Machine-learning estimates, not calculations

Formula  Space group  Case  Theory  Remark  Result
3C-SiC  F-43m  B on C's site next to Cr on C's site  estimated HSE06  -  binding energy (positive if they attract) (B_C(-1) + Cr_C(+2) → B_C–Cr_C(+1)) 1.22 eV
alpha-Al2O3  -  P on the O site complexed with Hf on the Al site (P_O–Hf_Al)  ML-estimated HSE06  shallow levels aren't counted  transition level above valence band (+3/+2) 1.65 eV
wurtzite AlN  P63mc  Hf on Al's site next to Mn on Al's site  ML-HSE06  -  binding energy (positive if they attract) (Hf_Al(+1) + Mn_Al(0) → Hf_Al–Mn_Al(+1)) 0.21 eV
ordered Hf0.5Zr0.5O2  Pc, No. 7  Zn on the Zr site complexed with Ag on the Hf site (Zn_Zr–Ag_Hf), compositionally ordered alloy  surrogate HSE06  shallow levels aren't counted  transition level above valence band (-1/-2) 1.31 eV
zinc-blende GaP  -  interstitial As (As_i) diffusion, +1 charge state  ML-estimated r2SCAN  -  migration barrier 0.63 eV
zinc-blende GaAs  -  N at an interstitial site complexed with Si on the Ga site (N_i–Si_Ga)  ML-predicted HSE06  -  binding energy (positive if they attract) (Fermi level at the valence band's top) 0.11 eV
Y3Al5O12  Ia-3d  C migration by the interstitial mechanism, garnet, charge +2  estimated HSE06  -  migration barrier 1.49 eV
wurtzite GaN  -  P on the N site complexed with Mo on the Ga site (P_N–Mo_Ga)  ML-HSE06  -  binding energy (positive if they attract) (Mo_Ga(+1) + P_N(0) → Mo_Ga–P_N(+1)) 0.43 eV
o-HfO2  Pca2_1, No. 29  W on the Hf site complexed with Ta on the Hf site (W_Hf–Ta_Hf)  estimated HSE06  shallow levels aren't counted  transition level above valence band (+1/0) 4.59 eV
monoclinic ZrO2  P21/c  interstitial H next to interstitial Zr  ML-estimated HSE06  shallow levels aren't counted  transition level above valence band (+5/+3) 2.81 eV
diamond cubic Si  -  Ni at an interstitial site complexed with substitutional Ge (Ni_i–Ge_Si)  ML-estimated HSE06  -  binding energy (positive if they attract) (Fermi level at mid-gap) -0.07 eV
wurtzite BeO  -  interstitial Ta (Ta_i) diffusion, +1 charge state  surrogate r2SCAN  -  migration barrier 1.71 eV
beta-Ga2O3  C2/m, No. 12  In on the Ga site complexed with Cd on the Ga site (In_Ga–Cd_Ga)  estimated HSE06  -  binding energy (positive if they attract) (between neutral defects) 0.01 eV
α-quartz SiO2  P3_221, No. 154  S on the O site complexed with Cu on the Si site (S_O–Cu_Si)  ML-HSE06  shallow levels aren't counted  transition level above valence band (+3/+2) 0.56 eV
zinc-blende BAs  -  Sr on the B site complexed with In on the B site (Sr_B–In_B)  surrogate HSE06  shallow levels aren't counted  transition level below conduction band (+1/0) 1.21 eV
diamond (C)  -  Mn at an interstitial site complexed with substitutional Al (Mn_i–Al_C)  ML-predicted HSE06  -  binding energy (positive if they attract) (between neutral defects) 5.17 eV
rutile TiO2  P4_2/mnm, No. 136  Fe at an interstitial site complexed with C on the O site (Fe_i–C_O)  ML-HSE06  -  binding energy (positive if they attract) (C_O(+4) + Fe_i(+1) → C_O–Fe_i(+5)) 0.24 eV
2H-MoS2  P63/mmc  Cu on Mo's site next to Sn on Mo's site  ML-predicted HSE06  -  binding energy (positive if they attract) (Cu_Mo(-1) + Sn_Mo(-1) → Cu_Mo–Sn_Mo(-2)) 0.21 eV
bixbyite In2O3  Ia-3  Mg on In's site next to interstitial Fe  ML-HSE06  -  binding energy (positive if they attract) (between neutral defects) 2.61 eV
GaSb  F-43m  Ge migration by the interstitial mechanism, zinc-blende, charge +2  ML-estimated HSE06  -  migration barrier 1.21 eV
h-BN  P6_3/mmc, No. 194  B-site vacancy complexed with Y on the B site (V_B–Y_B)  ML-estimated HSE06  shallow levels aren't counted  transition level above valence band (+1/0) 1.42 eV
rutile GeO2  -  W on the Ge site complexed with In on the Ge site (W_Ge–In_Ge)  ML-HSE06  -  binding energy (positive if they attract) (Fermi level at the conduction band's bottom) 0.13 eV
zinc-blende InP  F-43m, No. 216  K at an interstitial site complexed with B on the In site (K_i–B_In)  ML-estimated HSE06  -  binding energy (positive if they attract) (between neutral defects) 0.07 eV
zinc-blende ZnSe  F-43m  Mo on Zn's site next to a vacancy of Zn  surrogate HSE06  -  binding energy (positive if they attract) (Mo_Zn(+2) + v_Zn(-2) → Mo_Zn–v_Zn(0)) 1.52 eV
cubic Sc2O3  Ia-3, No. 206  H at an interstitial site complexed with K on the Sc site (H_i–K_Sc)  ML-estimated HSE06  -  binding energy (positive if they attract) (K_Sc(+1) + H_i(+1) → K_Sc–H_i(+2)) 0.25 eV
fcc Ag  -  diffusion of the O_Ag-V_Ag complex  ML-r2SCAN  -  migration barrier 0.49 eV
zinc-blende Si0.5Ge0.5  -  C at an interstitial site complexed with a Ge-site vacancy (C_i–V_Ge), compositionally ordered alloy  estimated HSE06  -  binding energy (positive if they attract) (v_Ge(-2) + C_i(0) → v_Ge–C_i(-2)) 3.04 eV
WC-type TaN  -  diffusion of the Pd_N-V_N complex  estimated r2SCAN  -  migration barrier 4.9 eV
diamond-cubic Ge  -  substitutional Be complexed with substitutional B (Be_Ge–B_Ge)  ML-predicted HSE06  -  binding energy (positive if they attract) (B_Ge(-1) + Be_Ge(-2) → B_Ge–Be_Ge(-3)) -0.87 eV
rock-salt MgO  -  interstitial Fe (Fe_i) diffusion, +1 charge state  estimated r2SCAN  -  migration barrier 0.41 eV
hexagonal La2O3  P-3m1, No. 164  Nb on the La site complexed with C on the La site (Nb_La–C_La)  ML-estimated HSE06  shallow levels aren't counted  transition level above valence band (+5/+4) 0.23 eV
InGaZnO4  P2/m  Te on O's site next to Y on Zn's site, an ordered alloy  ML-estimated HSE06  -  binding energy (positive if they attract) (between neutral defects) 0.13 eV